- crystalline Co3Ga/amorphous hafnium silicate interface, interfacial oxygen 4.5 nm⁻²: ML-DFT (r2SCAN) (remark: a learned potential made the glass; this method failed a lab check) EWF 5.3 eV
- Zr3Lu/amorphous hafnium oxide interface: ML-DFT (r2SCAN) (remark: a learned potential made the glass; this method failed a lab check) EWF 3.4 eV
- Lu3Ag/amorphous hafnium oxide interface: ML-DFT (r2SCAN) (remark: a learned potential made the glass; this method failed a lab check) EWF 3.3 eV
- Fe3Al on amorphous Al2O3 with 4.5 O/nm² between them: ML-DFT (r2SCAN) (remark: a learned potential made the glass; this method failed a lab check) EWF 4.6 eV
- CoOs/amorphous alumina interface: ML-DFT (r2SCAN) (remark: a learned potential made the glass; this method failed a lab check) EWF 4.6 eV
- molybdenum mononitride/amorphous hafnium oxide interface: ML-DFT (r2SCAN) (remark: a learned potential made the glass; this method failed a lab check) EWF 4.1 eV
- crystalline W3VC4/amorphous zirconia interface, interfacial oxygen 7 nm⁻²: ML-DFT (r2SCAN) (remark: a learned potential made the glass; this method failed a lab check) EWF 4.3 eV
- Hf3Pd/amorphous silica interface: ML-DFT (r2SCAN) (remark: a learned potential made the glass; this method failed a lab check) EWF 3.8 eV
- crystalline Bi3TaC4/amorphous hafnium oxide interface, interfacial oxygen 7 nm⁻²: ML-DFT (r2SCAN) (remark: a learned potential made the glass; this method failed a lab check) EWF 4.4 eV
- PbFe on amorphous ZrO2: ML-DFT (r2SCAN) (remark: a learned potential made the glass; this method failed a lab check) EWF 4.3 eV
- Al3V on amorphous HfO2: ML-DFT (r2SCAN) (remark: a learned potential made the glass; this method failed a lab check) EWF 3.5 eV
- largely disordered Zr3Cr on amorphous ZrO2 with 4.5 O/nm² between them: ML-DFT (r2SCAN) (remark: a learned potential made the glass; this method failed a lab check) EWF 3.6 eV